At the ML-r²SCAN+rVV10 level, melt-quenched amorphous GeAsSe (atomic ratio Ge:As:Se = 17:26:57) (remark: a learned potential made the glass) shows a mean bond length of 2.413 Å.
At the ML-r²SCAN+rVV10 level, melt-quenched amorphous Ta–Zr–Al–La–O (16.4 at.% Ta, 9.2 at.% Zr, 4.4 at.% Al, 1.6 at.% La and 68.4 at.% O) (remark: a learned potential made the glass) shows a mean bond length of 2.042 Å.